These calculated values have been blurred a little, so none is exact

4H-SiC, one Si atom in place of a host C atom next to F at an interstitial site | approximate HSE06 | stabilization energy of the pair in Si_C(0) + F_i(-1) → Si_C–F_i(-1) 0.22 eV
o-HfO2 (space group Pca21), Y on the Hf site beside an Y_Hf substitution | approximate HSE06 (remark: the host may rearrange around Y_Hf–Y_Hf(+2); the host may rearrange around Y_Hf(+1)) | binding energy for E_F pinned at the host's own trapped hole's level 0.25 eV